Surrogate-model predictions

According to ML-r2SCAN+rVV10, a Ti$_{2}$O$_{3}$(01$\bar{1}$2)/YPt$_{2}$(110) junction has a work per unit area to separate the interface into two free surfaces of 2.14 J/m^2.
According to ML-r2SCAN+rVV10, a NdPt$_{2}$(111)/Pt(110) junction has a work per unit area to separate the interface into two free surfaces of 4.69 J/m^2.
At the ML-r2SCAN+rVV10 level, a ScB$_{12}$(111)/SrPd$_{5}$(11$\bar{2}$1) junction shows a work per unit area to separate the interface into two free surfaces of 3.57 J/m^2.
At the ML-r2SCAN+rVV10 level, R32 Ni3S2(01-12) on Fdd2 Au2O3(110) (remark: this method failed a lab check: work of separation) shows a work per unit area to separate the interface into two free surfaces of 3.5 J/m^2.